Estimated by a model fitted to DFT

## alpha-Ge, substitutional phosphorus atom complexed with a substitutional zinc atom
ML-estimated HSE06 results
binding energy (positive if they attract) (P_Ge(+1) + Zn_Ge(-2) → P_Ge–Zn_Ge(-1)): 0.9 eV

## monoclinic Ga₂O₃, lutetium incorporated on the gallium sublattice complexed with titanium incorporated on the gallium sublattice
ML-predicted HSE06 results
binding energy (positive if they attract) (Lu_Ga(0) + Ti_Ga(+1) → Lu_Ga–Ti_Ga(+1)): 0.11 eV

## baddeleyite (ZrO₂), phosphorus incorporated on the oxygen sublattice complexed with strontium incorporated on the zirconium sublattice
ML-HSE06 results
binding energy (positive if they attract) (Fermi level at the host's own trapped hole's level): 0.61 eV

## 2H-MoS₂, germanium incorporated on the molybdenum sublattice complexed with a vacant molybdenum site
surrogate HSE06 results
binding energy (positive if they attract) (Ge_Mo(0) + v_Mo(0) → Ge_Mo–v_Mo(0)): 0.82 eV

## cubic Sc2O3 (space group Ia-3), Ga on Sc's site next to Sb on Sc's site
ML-HSE06 results
binding energy (positive if they attract) (between neutral defects): 0.24 eV

## monoclinic HfO₂, boron incorporated on the hafnium sublattice complexed with tungsten incorporated on the hafnium sublattice
ML-predicted HSE06 results
binding energy (positive if they attract) (B_Hf(-1) + W_Hf(0) → B_Hf–W_Hf(-1)): 0.24 eV

## 3C-SiC (space group F-43m), aluminum incorporated on the silicon sublattice complexed with nitrogen in an interstitial position
ML-predicted HSE06 results
binding energy (positive if they attract) (Al_Si(-1) + N_i(0) → Al_Si–N_i(-1)): 0.3 eV

## wurtzite GaN, indium incorporated on the gallium sublattice complexed with niobium incorporated on the gallium sublattice
ML-estimated HSE06 results
binding energy (positive if they attract) (In_Ga(0) + Nb_Ga(+2) → In_Ga–Nb_Ga(+2)): 0.09 eV